{"formula": "PdCu6Zn2", "sg": "Immm", "xc": "ML-DFT-r2SCAN", "resistivity × MFP, worst axis [×10⁻¹⁶ Ω m²]": 11}
{"formula": "monoclinic Bi2In4S9(001) covered by orthorhombic NiSi(001)", "xc": "ML-r2SCAN+rVV10 with HSE06 band edges", "remark": "this method failed a lab check", "Schottky barrier height for holes [eV]": 1.8}
{"formula": "Te5H8VNO4", "sg": "P1", "xc": "ML-r2SCAN+rVV10 and r2SCAN", "unsigned hydrostatic piezo coefficient d_h [pC/N]": 15.1}
{"formula": "Ce2Al4Cr13Ru16", "sg": "Cmmm", "xc": "ML-DFT-r2SCAN", "wavelength of the reflectance dip [nm]": 462}
{"formula": "HBiRe2O8", "sg": "P2/c", "case": "at 300 K", "xc": "ML-DFT-r2SCAN", "ρc_v [MJ/(m³ K)]": 2.2}
{"formula": "Np2Zn17", "sg": "R-3m", "xc": "ML-DFT-r2SCAN", "reflectivity for light of wavelength 550 nm [%]": 61}
{"formula": "CuHg2InSe4", "sg": "I-42m", "case": "neutral vacancy on the selenium sublattice", "xc": "ML-DFT-r2SCAN", "net magnetic moment of the vacancy supercell relative to the pristine supercell [Bohr magnetons]": 0.00}
{"formula": "ZnGa2Si3N6", "sg": "I-42m", "xc": "ML-DFT-r2SCAN", "linear birefringence": 0.03}